# Properties predicted by machine learning for possibly hypothetical materials (not first-principles results)

Q: What does ML-r²SCAN give for Mg3Zn2Al (space group Fd-3m, No. 227)?
A: The CIELAB lightness L* is 91.8.

Q: What does ML-r²SCAN give for Zr2Al2Cu2Te2Rh3 (space group Pmn21, No. 31)?
A: The CIELAB lightness L* is 74.5.

Task: estimate the ML-r²SCAN result for W4CoRh (space group P4/mcc, No. 124).
Answer: CIELAB lightness L* 81.5

Task: estimate the ML-r²SCAN result for PtHfGe2 (space group P4/mmm).
Answer: CIELAB lightness L* 80.6